Estimates, from a fitted model

Columns: ML-estimated fundamental band gap [eV]; ML-estimated thermal conductivity [W/(m K)]; ML-estimated formation energy [eV per atom]; ML-estimated bulk modulus B [gigapascals]
Br4 Ca4 O4 Si1: 5.95, 1.6, -2.9, 43.2
Ce1 Nd1 O3: 2.53, 2.4, -3.8, 129
Ag1 Se2 Si1: 2.21, 0.70, -0.40, 36.4
Sb0.92Y0.08GaCr4Se8: 0.68, 1.4, -0.70, 63
NaAl0.6Ga0.4O2: 5.45, 4.7, -2.6, 83
Cl3 Fe2 I6 K3: 2.13, 0.69, -1.2, 15.5
Ba5 Ca1 Te6: 3.04, 2.2, -2.0, 33.8
Er2 P1 Rb1 S7: 2.90, 0.9, -1.5, 35.4
In1 Te3 Tl4: 0.45, 0.42, -0.32, 24.0
Ge1 O2 Zn1: 3.13, 4.2, -1.6, 66
C4 Cu3 N9 Nb1: 2.50, 2.5, 0.17, 28.5
Sn0.3Si0.7: 0.77, 25, 0.05, 76
BiSH0.97F0.03: 1.11, 1.0, -0.15, 27.7
B6 Ba2 Ni1 O12: 3.93, 3.2, -2.7, 58
Cl6 Cs4 Sr1 (No. 167): 7.37, 0.64, -2.4, 16.0
TlSe0.95S0.05: 0.82, 0.40, -0.30, 25.5
Cu1 Rb1 S2: 1.57, 1.2, -0.71, 21.6
KTiSb0.7As0.3O5: 3.22, 2.0, -2.4, 91
Cs2 Hg3 Te4: 1.82, 0.32, -0.61, 19.2
Ca2ZnSO6: 5.86, 2.0, -2.5, 90
ordered In2Se0.75S2.25: 1.99, 1.6, -0.71, 40.7
Ti0.1Ge0.9O2: 4.25, 7.2, -2.0, 107
RbLaSe4: 1.77, 0.9, -1.4, 32.2
SrMg2As2 (I4/mmm): 1.69, 5.7, -1.1, 48.5